| formula | symmetry | theory | result |
|---|---|---|---|
| trigonal In2ZnI2Br6 | P-3 | ML-HSE06 | estimated band gap 2.89 eV |
| Mg2V2O5 | Pnma | ML-r2SCAN+U | shear modulus 85 GPa |